* a-Ge30Te26Se44: ML-r2SCAN+rVV10 (remark: a learned potential made the glass) elastic modulus (E) 17 GPa